Estimated by a model fitted to DFT

4H-SiC, Ag_{C}–H_{i}
functional: ML-HSE06 hybrid DFT
Eb for Ag_{C}^0 + H_{i}^1- -> (Ag_{C}-H_{i})^1- (energy cost of separating the pair): 2.3 eV